ML estimates for materials that may not exist.

crystal & symmetry & system & theory & result \\
\hline
trigonal UAgCl$_6$ & P$\bar{3}$1m & - & ML-r2SCAN+rVV10 & atomic volume 28 Å³/atom \\
tetragonal AlSnGe$_3$Ir$_4$Pt & P$\bar{4}$m2 & - & ML-DFT (r2SCAN) & interband imaginary permittivity ε″ at 1.25 eV 18 \\
tetragonal MgAg$_2$I$_4$ & I$\bar{4}$2m & temp. 300 K & ML-DFT (r2SCAN) & median group speed of heat-conducting phonon modes 1.05 km/s \\
cubic Mn$_6$Ge$_2$IrO$_8$ & Fm$\bar{3}$m & - & ML-DFT (r2SCAN) & cohesive energy 4.9 eV/atom \\
tetragonal Rb$_4$GeSe$_4$ & P4$_2$/nmc & - & ML-r2SCAN+rVV10 & basal-plane hole effective mass 5 m₀ \\
trigonal KAsTeO$_6$ & P312 & - & ML-r2SCAN shifted to the HSE06 gap & refractive index at 589 nm 1.7 \\
tetragonal MgNa$_2$GeSe$_4$ & I$\bar{4}$2m & - & ML-DFT (r2SCAN) & binding energy of the electron polaron 42 meV \\
monoclinic Sn$_7$Nb$_2$LaClO$_{14}$ & C2/m & - & ML-r2SCAN+rVV10 & transverse speed of sound 2.1 km/s \\
Pd4MgTe & Cmmm & - & ML-DFT (r2SCAN) & CIE 1976 lightness 79 \\
orthorhombic Mg$_5$Ca$_7$Sr & Imm2 & - & ML-DFT (r2SCAN) & bulk modulus B 21 GPa \\
In$_{0.3125}$Ga$_{0.6875}$P$_{0.125}$Sb$_{0.875}$/InGaAs (In fraction 0.8125) heterojunction, coherently strained to (110)-oriented InP & - & - & ML-HSE06+SOC & predicted bandgap of the second layer 0.44 eV \\
trigonal CsPTeO$_6$ & P312 & - & ML-r2SCAN+SOC & r²SCAN energy gap with spin-orbit interaction 3.9 eV \\